Surrogate-model predictions

Crystal  Space group  Case  Method  Remark  Result
silicon  -  Ag occupying one Si site paired with the Te-on-Si substitution at nearest-neighbour distance  ML-HSE06  -  binding energy of the neutral pair 2.28 eV
cubic In2O3  -  nearest-neighbour configuration of substitutional Zn on the In site and Li at a site normally held by In  ML-HSE06  shallow levels aren't counted  transition level above valence band (0/-1) 1.33 eV
SiC  P63mc  0 state of Fe on Si moving with a neighbouring V_Si, 4H  ML-estimated HSE06  -  activation energy for migration 5.02 eV
InGaZnO4  P2/m  complex of Fe on the Ga sublattice and P on the O sublattice at nearest-neighbour separation, an ordered alloy  surrogate HSE06  -  energy released by the reaction Fe_Ga(0) + P_O(-1) → Fe_Ga–P_O(-1) 0.28 eV
HfO2  Pca21  0 state of mobile interstitial Ti, polar orthorhombic  surrogate r2SCAN  -  migration barrier 2.32 eV
wurtzite GaN  P63mc  complex of Na on the Ga site and Zn on the Ga site  surrogate HSE06  -  binding energy (positive if they attract) (Fermi level at the valence band's top) 1.07 eV
ZnTe  F-43m  Ta_Zn with a neighbouring V_Zn carrying total charge -2, zinc-blende  ML-predicted HSE06  -  activation energy for migration 1.62 eV
tetragonal SrTiO3  I4/mcm  substitutional W on the Sr site immediately neighbouring Fe occupying one Ti site  surrogate HSE06  -  reaction energy gain for Fe_Ti(-2) + W_Sr(+1) → Fe_Ti–W_Sr(-1) 0.35 eV
anatase (TiO2)  -  As_Ti-Mg_Ti complex  ML-predicted HSE06  -  pair binding energy for a Fermi level at the conduction band's bottom 0.03 eV
α-quartz SiO2  P3221  Ca_Si-Ga_Si pair  ML-HSE06  -  charge-conserving binding energy for Ca_Si(0) + Ga_Si(-1) → Ca_Si–Ga_Si(-1) 1.05 eV
zinc blende Si0.5Ge0.5  -  complex of interstitial vanadium and a P substitutional on Si, compositionally ordered alloy  ML-predicted HSE06 hybrid DFT  -  E_b (E_F at midgap, energy cost of separating the pair) -0.09 eV
germanium  -  C-on-Ge substitution and the Sb-on-Ge substitution on neighbouring sites  estimated HSE06  -  binding energy (positive if they attract) (C_Ge(0) + Sb_Ge(+1) + e⁻ → C_Ge–Sb_Ge(0)) 0.06 eV
β-Ga2O3  -  S_O substitutional defect paired with a single O atom replacing Ga at nearest-neighbour distance  ML-predicted HSE06  -  binding energy for E_F pinned at mid-gap 2.06 eV
cubic Sc2O3  Ia-3  F_O-Sr_Sc pair  surrogate HSE06  shallow levels aren't counted  charge transition level (-1/-2) below the conduction band minimum 0.13 eV
α-Al2O3  R-3c  one B atom in place of a host Al atom and one Zn atom in place of a host Al atom side by side  surrogate HSE06  -  energy released by the reaction B_Al(+1) + Zn_Al(+1) → B_Al–Zn_Al(+2) 0.29 eV
In0.5Ga0.5As, with In and Ga in alternate (001) planes (the real alloy is mostly random)  -  Sc on In's site next to interstitial F  ML-predicted HSE06  -  binding energy in the neutral charge state 0.34 eV
rhombohedral LiTaO3  -  S atom at an interstitial site in the 0 charge state  ML-estimated r2SCAN  -  migration barrier 0.83 eV
monoclinic ZrO2  -  Zr vacancy immediately neighbouring one K atom in an interstitial position  ML-estimated HSE06  -  binding energy (positive if they attract) (between neutral defects) 5.33 eV
rock-salt MgO  -  La_Mg substitutional defect with an interstitial Cr atom as its nearest neighbour  surrogate HSE06  -  binding energy with the Fermi level at mid-gap -0.35 eV
rhombohedral LaAlO3  -  complex of strontium substituting for lanthanum and an extra, interstitial sodium atom  surrogate HSE06  -  binding energy when E_F lies at the conduction band's bottom 0.24 eV
GaSb  F-43m  Ti on interstitial sites with charge +1, zinc-blende  surrogate r2SCAN  -  hopping barrier for long-range diffusion 1.26 eV
fluorite CaF2  -  0 state of vacancy-assisted Sn on Ca sites (with V_Ca)  ML-predicted HSE06  -  migration barrier 2.48 eV
zinc-blende InP  F-43m  Hf substituting for In as a nearest neighbour of the Ga_P substitutional defect  estimated HSE06  -  binding energy (positive if they attract) (Ga_P(+1) + Hf_In(+1) → Ga_P–Hf_In(+2)) -0.05 eV
zinc-blende ZnS  F-43m  extra F atom between lattice sites with Ag on the Zn sublattice as its nearest neighbour  surrogate HSE06  -  binding energy (positive if they attract) (Ag_Zn(0) + F_i(0) → Ag_Zn–F_i(0)) 0.53 eV